Estimated by a model fitted to DFT

cubic TbHg (111)/tetragonal CuInTe₂ (001) interface | estimated r2SCAN+rVV10 (remark: this method failed a lab check: work of separation) | work of separation 2.32 J/m²
hexagonal Lu (10-11)/monoclinic Ni₅Ge₃ (110) interface | estimated r2SCAN+rVV10 | work of separation 3.8 J/m²
I4/mmm Y2BiO2(001) on Fm-3m SrS(100) | estimated r2SCAN+rVV10 (remark: this method failed a lab check: work of separation) | work of separation 0.54 J/m²
LaScO₃ (010) (orthorhombic perovskite structure) covered by Sn (100) | estimated r2SCAN+rVV10 (remark: this method failed a lab check: a work of adhesion's change between two substrates) | work of separation 1.12 J/m²
Pmmn CuTe(001) on P3121 Te(10-10) | estimated r2SCAN+rVV10 (remark: this method failed a lab check: work of separation) | work of separation 0.26 J/m²
hexagonal LiO (10-10)/cubic TbN (100) interface | estimated r2SCAN+rVV10 | work of separation 2.15 J/m²
rhombohedral Pd₂₀Te₇ (01-12)/cubic PtP₂ (110) interface | estimated r2SCAN+rVV10 (remark: this method failed a lab check: work of separation) | work of separation 2.28 J/m²
tetragonal TiH₂ (101)/tetragonal V₃B₂ (110) interface | estimated r2SCAN+rVV10 | work of separation 3.69 J/m²